Neural-network predictions for materials that may not exist (not first-principles results):

ML-r2SCAN+rVV10 run on AgS₂Po (I4mm, No. 107) finished: resistivity–mean free path product (ρλ) = 21.3 ×10⁻¹⁶ Ω m²
ML-r2SCAN+rVV10 shifted to the HSE06 gap run on C₈H₂Cl₃NO₄Pb (P3₁, No. 144) finished: birefringence at 589 nm = 0.251
ML-r²SCAN run on La₂S₂Al (P4/mbm, No. 127) finished: luminous transmittance T_lum for a 10 nm thin film = 49.8 %
ML-r²SCAN run on Ag₃AlSn (P2₁/m, No. 11) finished: reflectivity at 450 nm = 71.2 %